# A fitted model's guesses for possibly hypothetical materials (not simulated directly)

Calculations on CuGeIr$_4$Os$_4$ (Cm) with ML-r²SCAN yield a formation energy of 0.0 eV per atom.
With ML-r²SCAN, we obtain for amorphous SiO2/HfO2 with an oxide layer of 50% Ca and 50% W (remark: a learned potential made the glass; this method failed a lab check; the HfO2 is largely crystalline) a change in threshold voltage of -0.49 V.
Calculations on Mg$_2$GeTe$_4$ (I-4) with ML-r²SCAN+rVV10 yield a formation energy of -0.6 eV per atom.
Calculations on a (010) slab of Ag$_2$SiSe$_3$ (Cmc2$_1$) (from the bulk band edges) with ML-HSE06 yield a valence band maximum below the vacuum level of 6.0 eV.
With ML-r²SCAN+rVV10, we obtain for tetragonal Sn (110) on a cubic LiI (111) substrate (remark: this method failed a lab check) a work of separation of 0.3 J/m².
Calculations on TiPo2Se6 (Pbcn) with ML-HSE06 yield a predicted energy gap of 1.1 eV.
With ML-r²SCAN+rVV10 with HSE06 band edges, we obtain for cubic TiNiSn (110) with a cubic Mo$_3$Si (110) overlayer (remark: this method failed a lab check) an n-type SBH of 0.1 eV.
With ML-r²SCAN+D4, we obtain for a (001) slab of TiTeS (P2$_1$/m) a γ$_{surf}$ of 0.1 J/m².
With ML-r²SCAN and r²SCAN+rVV10, we obtain for Ba4SeS3 (Cmmm) an electronic dielectric constant of 4.5.
With ML-r²SCAN+rVV10, we obtain for a film of Ta (110) on NaTaO$_3$ (120) (orthorhombic perovskite type) (remark: this method failed a lab check) a work of separation of 1.9 J/m².
Calculations on P6/mmm YSi2(10-10) on P-6m2 MoC(10-10) with ML-r²SCAN+rVV10 (remark: this method failed a lab check) yield a work of separation of 3.4 J/m².
Calculations on KTlSe (P4/nmm) with ML-G0W0 with spin-orbit coupling yield a predicted energy gap of 1.8 eV.
With ML-r²SCAN+rVV10, we obtain for a film of Os (0001) on YAlO$_3$ (010) (orthorhombic perovskite type) (remark: this method failed a lab check) a work of separation of 2.1 J/m².
With ML-r²SCAN, we obtain for SiO$_2$/HfO$_2$ (amorphous, oxide dipole layer with Ta/V = 50/50) (remark: a learned potential made the glass; this method failed a lab check; the HfO2 is largely crystalline) a change in threshold voltage of -0.29 V.
With ML-r²SCAN with hybrid band edges, we obtain for GaN with an a-Lu$_{0.6}$Ga$_{0.4}$O$_{1.09}$N$_{0.27}$ overlayer (remark: a learned potential made the glass; this method failed a lab check) a band offset CBM(Lu$_{0.6}$Ga$_{0.4}$O$_{1.09}$N$_{0.27}$) − CBM(GaN) of 0.8 eV.
With ML-r²SCAN, we obtain for La$_5$W$_2$O$_{12}$ (C2/m) an effective mass (holes) of 11 mₑ.
With ML-r²SCAN, we obtain for amorphous SiO2/HfO2 with an oxide layer of 75% B and 25% Yb (remark: a learned potential made the glass; this method failed a lab check; the HfO2 is largely crystalline) a change in threshold voltage of -0.16 V.
With ML-HSE06, we obtain for Sb on the Ga site (SbGa) in ordered Ga$_{0.875}$Al$_{0.125}$Sb (F-43m) (remark: further charges may be stable) a trap level E$_t$ − E$_v$ (0/-1) of 1.1 eV.
With ML-r²SCAN, we obtain for a TaRh$_3$/Ga$_2$AsP (110) Schottky junction an interfacial energy σ of 0.5 J/m².
With an ML model of a dielectric-dependent hybrid + SOC, we obtain for Ca0.5Pb0.5TiO3/NaTa0.25Sb0.75O3 on NdInO3(001) (remark: this method failed a lab check) a band offset CBM(NaTa$_{0.25}$Sb$_{0.75}$O$_3$) − CBM(Ca$_{0.5}$Pb$_{0.5}$TiO$_3$) of -0.6 eV.
With an ML model of a learned potential, we obtain for amorphous SiSe$_9$ a density ρ of 3.8 g cm⁻³.
With ML-r²SCAN+rVV10 with HSE06 band edges, we obtain for cubic BeS (111)B with a face-centered cubic Ag (111) overlayer, fit 2 (remark: this method failed a lab check) an n-type SBH of 2.1 eV.
Calculations on LaPt$_6$In$_6$ (Immm) with ML-r²SCAN yield a formation energy of -0.7 eV per atom.
With ML-r²SCAN+rVV10 with HSE06 band edges, we obtain for Fd-3m HfMo2(100) on I4/mcm BaTe2(112) (remark: this method failed a lab check) an n-type SBH of 0.5 eV.
With ML-r²SCAN with HSE06 band edges, we obtain for a CuAl$_2$/3C-SiC (110) Schottky junction (remark: this method failed a lab check) an n-type SBH of 0.7 eV.
Calculations on N on Np's site in Na2NpS3 (C2/m) with ML-HSE06 (remark: further charges may be stable) yield a trap level E$_t$ − E$_v$ (0/-1) of 1.5 eV.
With ML-r²SCAN, we obtain for amorphous Zr64W22Ga14 oxide (remark: a learned potential made the glass) a total dielectric constant (electronic + ionic) of 18.
With ML-r²SCAN, we obtain for K$_3$P$_4$H$_7$Os$_2$Ru (Fmm2) an incompressibility of 45 GPa.
With ML-r²SCAN, we obtain for ZnAlNOF6 (C2/m) a predicted energy gap of 2.4 eV.
Calculations on a vacant Zn site (VZn) in ZnBeSi$_2$P$_4$ (I-4) with ML-r²SCAN with HSE06 band edges (remark: further charges may be stable) yield a trap level E$_t$ − E$_v$ (+1/0) of 0.4 eV.
Calculations on Zn$_2$Ni$_9$Pd (P4/mmm) with ML-r²SCAN yield a plasma energy of 5.2 eV.
With ML-r²SCAN, we obtain for a (103) slab of LaIr$_2$GaSn (P4/nmm) a γ$_{surf}$ of 1.3 J/m².